Machine-learning estimates, not calculations

- α-Ge, nearest-neighbour configuration of the Cl_i defect and Nb at a site normally held by Ge: ML-estimated HSE06 binding energy with pair and constituents neutral 1.07 eV
- zinc-blende InP, vacancy of P next to interstitial Be: ML-estimated HSE06 binding energy with the Fermi level at mid-gap 0.87 eV
- β-Ga2O3 [C2/m], W_Ga substitution beside a Ti atom occupying a Ga site: ML-HSE06 energy gain upon Ti_Ga(0) + W_Ga(+1) → Ti_Ga–W_Ga(+1) 0.01 eV
- silicon-I, interstitial vanadium complexed with interstitial Cr: ML-HSE06 binding energy E_b for neutral pair from neutral constituents (> 0 is attractive) 1.11 eV
- cubic CeO2, Si substituting for O and the Co_i defect on neighbouring sites: ML-estimated HSE06 defect-pair binding energy for Si_O(+6) + Co_i(+2) → Si_O–Co_i(+8) -1.37 eV
- wurtzite AlN, complex of Ba replacing an Al atom and interstitial Li: ML-predicted HSE06 binding energy associated with Ba_Al(0) + Li_i(+1) → Ba_Al–Li_i(+1) 0.61 eV
- HfO2 [Pca21], nearest-neighbor pair of N replacing an O atom and As in place of one Hf atom: surrogate HSE06 binding energy associated with As_Hf(+1) + N_O(+3) → As_Hf–N_O(+4) 1.06 eV
- monoclinic ZrO2, Li_Zr-Fe_i complex: estimated HSE06 binding energy of the complex formed via Li_Zr(-3) + Fe_i(+2) → Li_Zr–Fe_i(-1) 2.58 eV
- hexagonal La2O3, Mg_La substitution next to Zr on the La site: ML-estimated HSE06 binding energy of the neutral pair 4.38 eV
- rhombohedral LaAlO3 [R-3c], B_La-Mo_Al pair: ML-estimated HSE06 pair binding energy at total charge -1 1.28 eV
- alpha-GaN, complex of a vacancy on the Ga site and a N interstitial: ML-HSE06 binding energy of the pair in charge state -2 3.19 eV
- cubic BN, substitutional Y on the B sublattice paired with a Be atom at an interstitial site: ML-HSE06 binding energy (positive if they attract) (Y_B(0) + Be_i(0) → Y_B–Be_i(0)) 1.01 eV
- InGaZnO4 [P2/m], I on O's site next to N on O's site, an ordered alloy: surrogate HSE06 neutral complex dissociation energy 1.53 eV
- alpha-Al2O3, Ga_Al-Mn_i pair: estimated HSE06 binding energy of the neutral pair 0.31 eV
- ZB GaAs, 1NN complex of one Sn atom in place of a host Ga atom with substitutional Ge on the Ga site: ML-HSE06 binding energy (positive if they attract) (Ge_Ga(+1) + Sn_Ga(+1) → Ge_Ga–Sn_Ga(+2)) -0.28 eV
- zinc-blende BAs, Zn_B substitution next to an arsenic atom at an interstitial site: ML-estimated HSE06 defect-pair binding energy for Zn_B(-1) + As_i(-1) → Zn_B–As_i(-2) -0.33 eV
- hafnon, HfSiO4, Al-on-Si substitution immediately neighbouring Na at an interstitial site: estimated HSE06 binding energy for E_F pinned at the conduction band's bottom -0.31 eV
- 4H-SiC, Al_Si-Na_Si complex: ML-HSE06 binding energy (positive if they attract) (Al_Si(0) + Na_Si(+1) → Al_Si–Na_Si(+1)) 0.47 eV
- In0.5Ga0.5As, with In and Ga in alternate (001) planes (the real alloy is mostly random), Sn_Ga-Li_i complex: ML-estimated HSE06 binding energy (positive if they attract) (between neutral defects) -0.3 eV
- zinc-blende CdTe, Zn atom occupying a Cd site beside Sn in place of one Cd atom: ML-predicted HSE06 binding energy of the pair in charge state +2 0.09 eV
- HfZrO4 [Pc], Si_Zr substitution next to Ta at a Hf site, an ordered alloy: ML-HSE06 defect-pair binding energy for Si_Zr(-2) + Ta_Hf(0) → Si_Zr–Ta_Hf(-2) 0.25 eV
- C [Fd-3m, No. 227], substitutional boron neighboring substitutional vanadium: surrogate HSE06 binding energy of the complex (neutral pair from neutral constituents, positive = bound) 3.68 eV
- rutile SnO2, Ca-on-Sn substitution next to a single Al atom replacing Sn: ML-predicted HSE06 complex binding energy, Al_Sn(-1) + Ca_Sn(-1) → Al_Sn–Ca_Sn(-2) 0.26 eV
- rutile TiO2 [P42/mnm], nearest-neighbour configuration of the Zn-on-Ti substitution and one Ba atom in place of a host Ti atom: ML-HSE06 binding energy for E_F pinned at mid-gap -0.06 eV
- α-quartz SiO2, nearest-neighbor pair of an extra, interstitial K atom and a F_i interstitial: surrogate HSE06 binding energy (positive if they attract) (between neutral defects) 6.95 eV
- α-quartz GeO2, copper replacing a germanium atom next to an iron atom at an interstitial site: surrogate HSE06 binding energy of the pair in charge state -1 3.37 eV
- 3C-GaP, nearest-neighbor pair of an In_Ga substitution and iron in place of one gallium atom: ML-estimated HSE06 binding energy in the neutral charge state 0.07 eV
- bixbyite In2O3 [Ia-3], substitutional Cu on the In site paired with substitutional C on the O site at nearest-neighbour distance: ML-estimated HSE06 E_B (neutral) 5.46 eV
- 2H-MoS2, P on S's site next to Zn on Mo's site: surrogate HSE06 binding energy (positive if they attract) (P_S(-1) + Zn_Mo(0) + h⁺ → P_S–Zn_Mo(0)) 1.12 eV
- sphalerite ZnSe, single Ag atom replacing Zn immediately neighbouring W at a site normally held by Zn: ML-predicted HSE06 neutral complex dissociation energy 1.64 eV
- zinc-blende ZnS [F-43m], interstitial Na atom adjacent to F at an interstitial site: ML-predicted HSE06 binding energy (positive if they attract) (F_i(-1) + Na_i(+1) → F_i–Na_i(0)) 0.69 eV
- romarchite (SnO), La on Sn's site next to a vacancy of O: ML-HSE06 binding energy for all-neutral constituents 0.63 eV